Estimates, from a fitted model

For each compound: ML-estimated volume per atom [Å³]; ML-estimated formation enthalpy [eV/at.]; ML-estimated compression modulus [GPa]; ML-estimated shear modulus G [GPa]; ML-estimated Debye temperature θ_D [K]
Ga0.8In0.2S is 22.4 -0.9 36 20.3 240
Ca3In2H6SCl8O8 (space group C2/c) is 16.01 -1.8 32 14.3 270
Ca4TeO7 is 12.98 -2.8 120 65 510
Zn2GeO3 is 13.87 -1.7 80 34.2 360
Ba2As3HO9 is 15.11 -2.1 51 26.5 320
TlCuAsSe3 is 25.0 -0.22 28 12.1 160
Ba4Fe2S4F5 is 20.4 -2.8 57 28.7 280
SrMn(AsO4)2 is 13.22 -2.0 69 36.7 390
Cu3H16C3Se4N2O14 (space group P21/m) is 10.27 -0.76 26 12.7 300
PrOs2C2 is 14.22 -0.27 190 95 340
Cs4GeO4 is 24.4 -1.9 30 9.6 160
Na2Ba2Al2AsO4F9 is 13.23 -3.3 60 32.7 380
Ba4CeMo3O12 is 14.38 -2.9 130 58 390
NH7PbI3O2Br2 is 19.80 -0.67 13 5.8 140
KCaCClO3 is 16.77 -2.4 45 21.4 370
Ba2CdO3 (space group Pnma) is 18.18 -2.4 80 36.5 290